According to ML-r²SCAN, Sc2PdPtAg4 (space group Amm2) has a volume of 17 Å³ per atom.
At the ML-r2SCAN+U+rVV10 level, monoclinic SrCaCu(PO₄)₂ (space group Cm) shows a Young's modulus of 100 GPa.
According to ML-r²SCAN, hexagonal Y₄Be₄Al₃Si (space group P6̄m2) has a density of 3.7 g/cm³.
According to ML-r2SCAN+rVV10 shifted to the HSE06 gap, monoclinic N₆H₁₀P₅ (space group C2) has a birefringence at 589 nm of 0.3.
At the ML-r2SCAN+rVV10 shifted to the HSE06 gap level, monoclinic C₄H₇CuNO₅ (space group P2₁/c) shows a direct absorption at 589 nm of 0 per μm.
At the ML-r²SCAN level, monoclinic Fe₇Ni₂PtRh₇ (space group C2/m) shows a log moment slope with log volume of 0.4.
According to ML-r²SCAN, rhombohedral Zr₆FeAgRuAu₃ (space group R32) has an interband ε2 (3 eV) of 14.
According to ML-r2SCAN with HSE06 band edges, an arsenic-for-germanium substitution in orthorhombic dicalcium germanide (space group Pnma) (remark: further charges may be stable) has a transition level below conduction band (+1/0) of 0.0 eV.
At the ML-r2SCAN+U level, orthorhombic FeIrTa₂O₈ (space group Cmm2) shows a largest atomic moment of 4 μB.
According to ML-r2SCAN shifted to the HSE06 gap, monoclinic niobium oxyphosphate (space group C2/m) has a predicted onset above band gap of 0.23 eV.
At the ML-r2SCAN + SOC level, triclinic Cs₈K₈Pb₁₅OsCl₄₈ (space group P1) shows a r2SCAN gap with the coupling of 1.2 eV.
At the ML-r²SCAN level, hexagonal YGa₈Ir₆ (space group P6₃/mmc) shows a resistivity times mean free path of 20 ×10⁻¹⁶ Ω m².